Estimated by a model fitted to DFT

When the Cd-Ti pair (Cd_Al–Ti_La) in rhombohedral perovskite lanthanum aluminum oxide is calculated with ML-DFT-HSE06, the binding energy (positive if they attract) (Cd_Al(-1) + Ti_La(0) → Cd_Al–Ti_La(-1)) is 0.38 eV.

We ran ML-DFT-HSE06 on the Cl-S pair (Cl_Te–S_Te) in zinc telluride [F-43m] and found that its binding energy (positive if they attract) (between neutral defects) is 0.18 eV.

We ran ML-DFT-HSE06 on Nb on Si's site next to interstitial vanadium (V, which isn't a vacancy) in beta-Si3N4 [P63/m] and found that its binding energy (positive if they attract) (Nb_Si(0) + vanadium_i(+1) → Nb_Si–vanadium_i(+1)) is 1.12 eV.

When the Mn-N pair (Mn_i–N_i) in 4H-silicon carbide is calculated with surrogate DFT-HSE06, the binding energy (positive if they attract) (Mn_i(0) + N_i(0) → Mn_i–N_i(0)) is 2.38 eV.

We ran ML-predicted DFT-HSE06 on Na on Al's site next to a vacancy of Al in zinc-blende AlAs [F-43m] and found that its binding energy (positive if they attract) (Na_Al(0) + v_Al(+1) → Na_Al–v_Al(+1)) is 1.37 eV.

We ran ML-predicted DFT-HSE06 on the In-Re pair (In_Sr–Re_Sr) in tetragonal strontium titanium oxide [I4/mcm] and found that its binding energy (positive if they attract) (In_Sr(+1) + Re_Sr(+2) → In_Sr–Re_Sr(+3)) is 0.05 eV.

When the Ca-Zn pair (Ca_Si–Zn_Si) in diamond cubic silicon is calculated with ML-DFT-HSE06, the binding energy (positive if they attract) (Ca_Si(0) + Zn_Si(-1) → Ca_Si–Zn_Si(-1)) is 1.8 eV.

We ran ML-estimated DFT-HSE06 on the Re-Ta pair (Re_Hf–Ta_Hf) in monoclinic hafnium dioxide [P21/c] and found that its binding energy (positive if they attract) (between neutral defects) is 0.22 eV.

When the C-Nb pair (C_Cd–Nb_Cd) in sphalerite-type cadmium telluride is calculated with ML-estimated DFT-HSE06, the binding energy (positive if they attract) (C_Cd(0) + Nb_Cd(+1) → C_Cd–Nb_Cd(+1)) is 0.33 eV.

When the S-Si pair (S_O–Si_Y) in cubic yttrium(III) oxide [Ia-3] is calculated with ML-DFT-HSE06, the binding energy (positive if they attract) (S_O(0) + Si_Y(-2) → S_O–Si_Y(-2)) is 1.29 eV.

We ran ML-estimated DFT-HSE06 on the Ag-Mg pair (Ag_Ti–Mg_Ti) in rutile titania and found that its binding energy (positive if they attract) (Ag_Ti(+1) + Mg_Ti(0) → Ag_Ti–Mg_Ti(+1)) is 0.52 eV.

We ran ML-estimated DFT-HSE06 on K on Ga's site next to Ti on Ga's site in wurtzite GaN [P63mc] and found that its binding energy (positive if they attract) (between neutral defects) is 2.73 eV.

When a defect pair of a substitutional Al impurity and a substitutional vanadium impurity in cubic diamond (carbon) is calculated with ML-estimated DFT-HSE06, the binding energy (positive if they attract) (Al_C(-1) + vanadium_C(-1) → Al_C–vanadium_C(-2)) is -1.67 eV.

We ran ML-estimated DFT-HSE06 on the N-Zn pair (N_O–Zn_Zr) in baddeleyite (zirconium oxide) and found that its binding energy (positive if they attract) (between neutral defects) is 3.34 eV.

When the Fe-La pair (Fe_Hf–La_Hf) in ordered Hf0.5Zr0.5O2 [Pc] (ordered alloy structure) is calculated with ML-predicted DFT-HSE06, the binding energy (positive if they attract) (Fe_Hf(-3) + La_Hf(-1) → Fe_Hf–La_Hf(-4)) is -0.19 eV.

When the C-Sc pair (C_N–Sc_Si) in disilicon dinitride oxide [Cmc21] is calculated with estimated DFT-HSE06, the binding energy (positive if they attract) (C_N(+1) + Sc_Si(+1) → C_N–Sc_Si(+2)) is 1.01 eV.

When Cl on O's site next to interstitial Co in θ-Al2O3 [C2/m] is calculated with ML-DFT-HSE06, the binding energy (positive if they attract) (Cl_O(+1) + Co_i(-1) → Cl_O–Co_i(0)) is 1.26 eV.

We ran ML-DFT-HSE06 on the W-vacancy pair (W_In–V_O) in bixbyite indium sesquioxide and found that its binding energy (positive if they attract) (Fermi level at mid-gap) is -1.79 eV.

When a defect pair of Be at an interstitial site and vanadium at an interstitial site in monoclinic gallia is calculated with ML-estimated DFT-HSE06, the binding energy (positive if they attract) (Fermi level at the conduction band's bottom) is 0.7 eV.

When the Ag-Mg pair (Ag_La–Mg_La) in A-type lanthanum(III) oxide is calculated with ML-estimated DFT-HSE06, the binding energy (positive if they attract) (Ag_La(0) + Mg_La(0) → Ag_La–Mg_La(0)) is 0.75 eV.

We ran estimated DFT-HSE06 on Nb on Si's site next to interstitial K in α-quartz SiO2 [P3221] and found that its binding energy (positive if they attract) (Nb_Si(0) + K_i(+1) → Nb_Si–K_i(+1)) is 0.33 eV.

When Be on W's site next to Mg on W's site in 2H-WS2 [P63/mmc] is calculated with ML-estimated DFT-HSE06, the binding energy (positive if they attract) (Fermi level at mid-gap) is 0.28 eV.

We ran ML-estimated DFT-HSE06 on Ge on B's site next to interstitial K in cubic BAs [F-43m] and found that its binding energy (positive if they attract) (Fermi level at mid-gap) is -0.4 eV.

When the P-Cu pair (P_Ge–Cu_i) in germanium-I is calculated with ML-DFT-HSE06, the binding energy (positive if they attract) (P_Ge(+1) + Cu_i(+1) + 2 e⁻ → P_Ge–Cu_i(0)) is 0.12 eV.

We ran ML-DFT-HSE06 on the C-In pair (C_As–In_Ga) in ZB gallium(III) arsenide and found that its binding energy (positive if they attract) (between neutral defects) is 0.07 eV.

When the Mg-Cr pair (Mg_Sn–Cr_i) in tetragonal stannous oxide is calculated with ML-DFT-HSE06, the binding energy (positive if they attract) (Mg_Sn(0) + Cr_i(+1) → Mg_Sn–Cr_i(+1)) is 1.82 eV.

We ran estimated DFT-HSE06 on the Li-N pair (Li_In–N_i) in zinc-blende indium(III) phosphide [F-43m] and found that its binding energy (positive if they attract) (Fermi level at the conduction band's bottom) is 0.25 eV.

When the B-Cu pair (B_Be–Cu_i) in wurtzite beryllia is calculated with surrogate DFT-HSE06, the binding energy (positive if they attract) (B_Be(+1) + Cu_i(+1) → B_Be–Cu_i(+2)) is -0.37 eV.

We ran estimated DFT-HSE06 on W on Si's site next to a vacancy of Hf in HfSiO4 [I41/amd] and found that its binding energy (positive if they attract) (between neutral defects) is 6.47 eV.

We ran ML-DFT-HSE06 on S on P's site next to interstitial F in zinc-blende GaP [F-43m] and found that its binding energy (positive if they attract) (between neutral defects) is 2.58 eV.

When N on Se's site next to Zr on W's site in 2H-WSe2 [P63/mmc] is calculated with surrogate DFT-HSE06, the binding energy (positive if they attract) (N_Se(-1) + Zr_W(-1) → N_Se–Zr_W(-2)) is 0.06 eV.

When the F-Ga pair (F_S–Ga_S) in 2H-molybdenum(IV) sulfide [P63/mmc] is calculated with ML-predicted DFT-HSE06, the binding energy (positive if they attract) (F_S(0) + Ga_S(0) → F_S–Ga_S(0)) is 0.72 eV.